# ML estimates for known or invented materials (not calculations)

LiBaP(110) surface [F-43m] by ML-DFT-r2SCAN -> VBM depth below vacuum 3.06 eV
Al<sub>5</sub>B<sub>13</sub>Co<sub>82</sub> metallic glass by ML-DFT-r2SCAN (remark: a learned potential made the glass) -> ΔE<sub>f</sub> 0.03 eV per atom
La<sub>3</sub>NSe<sub>3</sub>(001) surface [Pnma] by ML-r2SCAN+rVV10 -> E<sub>surf</sub> 0.58 J m-2
RbAcTiO4 [P4/nmm] by ML-DFT-r2SCAN -> static dielectric constant ε<sub>0</sub> 24.7
film of AgMg (110) on TaN (110) (rock salt structure) by ML-r2SCAN+rVV10 (remark: this method failed a lab check) -> ideal work of separation 2.57 J m-2
interface between a-Al<sub>0.6</sub>Er<sub>0.4</sub>O<sub>1.5</sub> and SiGe by ML-r2SCAN with hybrid band edges (remark: a learned potential made the glass; this method failed a lab check; 4f levels left out) -> electron injection barrier 2.21 eV
Y contact to AlN (000-1) by ML-r2SCAN with HSE06 band edges (remark: this method failed a lab check) -> E<sub>c</sub> − E<sub>F</sub> at the interface 1.98 eV
bilayer LaTeI by ML-r2SCAN+rVV10 (remark: this method failed a lab check) -> W<sub>sep</sub> 0.199 J m-2
Fm-3m CaS (100)/P6<sub>3</sub>/mmc PtSn (10-10) interface by ML-r2SCAN+rVV10 (remark: this method failed a lab check) -> ideal work of separation 0.61 J m-2
BaAgIn6 [P4/mmm] by ML-DFT-r2SCAN -> shear modulus G 18.8 GPa
Hf<sub>4</sub>S<sub>5</sub> [R-3m] by ML-DFT-r2SCAN -> Drude plasma frequency 4.61 eV
amorphous Hf53Al31Ni16 oxide by ML-r2SCAN+rVV10 (remark: a learned potential made the glass) -> ΔE<sub>f</sub> -3.38 eV per atom
Ba3Au2P4 [C2/m], (101) surface by ML-r2SCAN+rVV10 -> WF 3.19 eV
Pm-3m Na<sub>3</sub>OCl (100) on I-42d CuGaSe<sub>2</sub> (101) by ML-r2SCAN+rVV10 with HSE06 band edges -> VBO (Na<sub>3</sub>OCl − CuGaSe<sub>2</sub>) -1.43 eV
R-3m PdCoO2(01-12) on P21 Te2O5(10-1) by ML-r2SCAN+rVV10 with HSE06 band edges (remark: this method failed a lab check) -> E<sub>c</sub> − E<sub>F</sub> at the interface 0.74 eV
Ru3AgGe2 [P-3m1], (10-15) surface by ML-RPBE -> RPBE E<sub>ad</sub>(OH) 0.20 eV